Learned estimates of DFT results for real and hypothetical materials (not calculations)

[ML-HSE06 with spin–orbit coupling] Ge/In0.1875Al0.6875Ga0.125P heterojunction, (001) orientation, at the in-plane lattice constant of InP (remark: this method failed a lab check): valence band lineup (Ge measured from In0.1875Al0.6875Ga0.125P) = 1.18 eV
[ML-HSE06 with spin–orbit coupling] Al0.625Ga0.375As0.3125P0.6875/In0.0625Al0.4375Ga0.5As0.5Sb0.5 heterojunction, (001) orientation, at the in-plane lattice constant of GaSb (remark: this method failed a lab check): valence band lineup (Al0.625Ga0.375As0.3125P0.6875 measured from In0.0625Al0.4375Ga0.5As0.5Sb0.5) = -0.34 eV
[ML-HSE06 with spin–orbit coupling] In0.8125Al0.1875As/In0.875Ga0.125As0.125P0.875 on InP(001) (remark: this method failed a lab check): valence band lineup (In0.8125Al0.1875As measured from In0.875Ga0.125As0.125P0.875) = 0.35 eV
[ML-HSE06 with spin–orbit coupling] Ge0.40625Si0.59375/Ga0.6875Al0.3125As heterojunction, (001) orientation, at the in-plane lattice constant of Si0.78125Ge0.21875 (remark: this method failed a lab check): valence band lineup (Si0.59375Ge0.40625 measured from Al0.3125Ga0.6875As) = 0.10 eV
[ML-HSE06 with spin–orbit coupling] Si0.46875Ge0.53125/GaAs0.75P0.125Sb0.125 on Si0.34375Ge0.65625(001) (remark: this method failed a lab check): valence band lineup (Si0.46875Ge0.53125 measured from GaAs0.75P0.125Sb0.125) = -0.05 eV
[ML-HSE06 with spin–orbit coupling] In0.9375Al0.0625As0.875Sb0.125/GaSb on InP(001) (remark: this method failed a lab check): valence band lineup (In0.9375Al0.0625As0.875Sb0.125 measured from GaSb) = -0.55 eV
[ML-HSE06 with spin–orbit coupling] GaN/InN heterojunction, (10−10) orientation, at the in-plane lattice constant of Cd0.25Zn0.75O (remark: this method failed a lab check): valence band lineup (GaN measured from InN) = -0.51 eV
[ML-HSE06 with spin–orbit coupling] In0.5625Ga0.4375As0.9375P0.0625/Ge0.625Si0.375 heterojunction, (001) orientation, at the in-plane lattice constant of Ge (remark: this method failed a lab check): valence band lineup (In0.5625Ga0.4375As0.9375P0.0625 measured from Si0.375Ge0.625) = -0.13 eV
[ML-HSE06 with spin–orbit coupling] CdS/InAs heterojunction, (001) orientation, at the in-plane lattice constant of ZnTe (remark: this method failed a lab check): valence band lineup (CdS measured from InAs) = -1.20 eV
[ML-HSE06 with spin–orbit coupling] In0.125Al0.5Ga0.375N/Ga0.4375Al0.5625N heterojunction, (10−10) orientation, at the in-plane lattice constant of GaN (remark: this method failed a lab check): valence band lineup (In0.125Al0.5Ga0.375N measured from Al0.5625Ga0.4375N) = 0.11 eV
[ML-HSE06 with spin–orbit coupling] In0.25Al0.6875Ga0.0625As0.4375P0.5625/In0.0625Al0.25Ga0.6875As heterojunction, (001) orientation, at the in-plane lattice constant of GaAs (remark: this method failed a lab check): valence band lineup (In0.25Al0.6875Ga0.0625As0.4375P0.5625 measured from In0.0625Al0.25Ga0.6875As) = -0.51 eV
[ML-HSE06 with spin–orbit coupling] In0.5Al0.0625Ga0.4375As/In0.5625Al0.25Ga0.1875As on In0.75Al0.25As(001) (remark: this method failed a lab check): valence band lineup (In0.5Al0.0625Ga0.4375As measured from In0.5625Al0.25Ga0.1875As) = 0.13 eV
[ML-HSE06 with spin–orbit coupling] InAs/Al0.5Ga0.5As0.75P0.25 on AlAs0.1875Sb0.8125(110) (remark: this method failed a lab check): valence band lineup (InAs measured from Al0.5Ga0.5As0.75P0.25) = 0.05 eV
[ML-HSE06 with spin–orbit coupling] Zn0.5Hg0.5Se/CdS heterojunction, (001) orientation, at the in-plane lattice constant of InAs (remark: this method failed a lab check): valence band lineup (Hg0.5Zn0.5Se measured from CdS) = 0.72 eV
[ML-HSE06 with spin–orbit coupling] Cd0.625Mg0.375S0.5Se0.5/Hg0.125Zn0.1875Mg0.6875Se heterojunction, (110) orientation, at the in-plane lattice constant of InAs0.3125P0.6875 (remark: this method failed a lab check): valence band lineup (Cd0.625Mg0.375S0.5Se0.5 measured from Hg0.125Zn0.1875Mg0.6875Se) = -0.12 eV
[ML-HSE06 with spin–orbit coupling] Ge0.84375Si0.15625/Si0.0625Ge0.84375Sn0.09375 heterojunction, (001) orientation, at the in-plane lattice constant of Ge0.9Sn0.1 (remark: this method failed a lab check): valence band lineup (Si0.15625Ge0.84375 measured from Si0.0625Ge0.84375Sn0.09375) = -0.08 eV
[ML-HSE06 with spin–orbit coupling] GaSb0.5As0.5/Hg0.5Cd0.375Mg0.125S0.5625Te0.4375 heterojunction, (001) orientation, at the in-plane lattice constant of InP (remark: this method failed a lab check): valence band lineup (GaAs0.5Sb0.5 measured from Hg0.5Cd0.375Mg0.125S0.5625Te0.4375) = 0.52 eV
[ML-HSE06 with spin–orbit coupling] Al0.9375Ga0.0625As/GaAs0.8125P0.1875 on InP(001) (remark: this method failed a lab check): valence band lineup (Al0.9375Ga0.0625As measured from GaAs0.8125P0.1875) = -0.51 eV
[ML-HSE06 with spin–orbit coupling] Zn0.75Cd0.25S0.8125Te0.1875/Mg0.75Cd0.25S heterojunction, (001) orientation, at the in-plane lattice constant of GaAs (remark: this method failed a lab check): valence band lineup (Zn0.75Cd0.25S0.8125Te0.1875 measured from Cd0.25Mg0.75S) = 1.31 eV
[ML-HSE06 with spin–orbit coupling] AlSb0.75P0.25/In0.4375Al0.5625As0.75Sb0.25 heterojunction, (001) orientation, at the in-plane lattice constant of GaSb (remark: this method failed a lab check): valence band lineup (AlP0.25Sb0.75 measured from In0.4375Al0.5625As0.75Sb0.25) = 0.07 eV
[ML-HSE06 with spin–orbit coupling] GaSb/AlSb0.25As0.75 heterojunction, (110) orientation, at the in-plane lattice constant of GaAs (remark: this method failed a lab check): valence band lineup (GaSb measured from AlAs0.75Sb0.25) = 1.25 eV
[ML-HSE06 with spin–orbit coupling] In0.1875Al0.75Ga0.0625As0.9375P0.0625/Ge0.90625Si0.09375 heterojunction, (110) orientation, at the in-plane lattice constant of Ge (remark: this method failed a lab check): valence band lineup (In0.1875Al0.75Ga0.0625As0.9375P0.0625 measured from Si0.09375Ge0.90625) = -0.94 eV
[ML-HSE06 with spin–orbit coupling] In0.3125Ga0.6875As0.1875Sb0.8125/Al0.4375In0.5625P heterojunction, (001) orientation, at the in-plane lattice constant of InP (remark: this method failed a lab check): valence band lineup (In0.3125Ga0.6875As0.1875Sb0.8125 measured from In0.5625Al0.4375P) = 1.35 eV
[ML-HSE06 with spin–orbit coupling] In0.125Al0.625Ga0.25As0.5Sb0.5/ZnTe on InP(001) (remark: this method failed a lab check): valence band lineup (In0.125Al0.625Ga0.25As0.5Sb0.5 measured from ZnTe) = 0.12 eV